Estimates, from a fitted model

For each compound: ML-estimated Debye temperature [K]; ML-estimated Young modulus [gigapascals]; ML-estimated atomic volume [Å³ per atom]
Sr₀.₉₂Ca₀.₀₈PPd₃ 223, 111, 17.8
W₀.₈₅O₀.₁₅B 538, 497, 9.9
Pd0.44Co0.56Sb2S4 223, 43.4, 22
Ge1 Mo6 Ni6 457, 298, 13.0
La₃Co₀.₀₄Ni₁.₈₅Sn₇ 248, 93, 25
Rh₀.₀₇₂₈Ir₀.₈₃₇₂Se₂ 244, 120, 19.2
Ba2CaTl2(MgO4)2 337, 128, 14.5
As2 Mg2 Sr1 346, 89, 25
Ni1 Te5 Zr1 176, 45.2, 27
EuCu₀.₆₅Ge₃.₃₅ (I4/mmm) 271, 86, 21
YGa₀.₇₅Al₀.₂₅Ge 334, 117, 20
Rb3GdMo2O6 296, 84, 16.9
Sc4InTe2 256, 89, 24
Sc₀.₄₈₄Cr₀.₇₂₆Te₂ 209, 62, 26
Cd1 Ge1 Sr1 246, 74, 26
Zr₂Fe₀.₃Co₀.₇ 254, 87, 18.7